These notes report only estimates from a machine-learned model of what the named methods would give, not calculations or measurements. Some random noise has been added.

The binding energy for neutral pair from neutral constituents (positive if bound) for interstitial Li next to interstitial O in rutile GeO2 (P42/mnm), according to ML-estimated HSE06, is 2.08 eV.
Entry for C substituting for O neighboring Na substituting for Zr (CO–NaZr) in monoclinic ZrO2: ML-estimated HSE06 Eb for neutral pair from neutral constituents (energy released on pairing) = 4.5 eV.
The value we adopt for the ML-estimated HSE06 binding energy (neutral pair from neutral constituents, positive means attraction) of Se on O's site next to interstitial O in monoclinic HfO2 (P21/c) is 1.2 eV.
The entry for Ti incorporated on the B sublattice complexed with a Zr interstitial defect in c-boron nitride records the ML-estimated HSE06 complex binding energy (neutral defects, positive means attraction) as 0.44 eV.
